Estimates, from a fitted model

For each compound: ML-estimated band gap [eV]; ML-estimated thermal conductivity [W/(m K)]; ML-estimated atomic volume [Å³]; ML-estimated Debye temperature [K]
HgIn₈Se₁₃: 1.5 1.18 28.0 180
NaSiAsSe₄: 2.1 0.89 26.3 180
VCs₂Br₆: 1.4 0.443 34.1 110
NaBiS₁.₉₂Se₀.₀₈: 0.9 0.76 24.0 240
Ag₂BaGeTe₂Se₂ (I222): 1.3 0.472 29.1 150
CuIn₀.₈₉Al₀.₁₁Se₂: 1.1 3.16 24.0 230
Tb₄SbS₉In: 2.1 0.73 22.4 270
Sr2CrO5: 1.8 2.21 15.36 350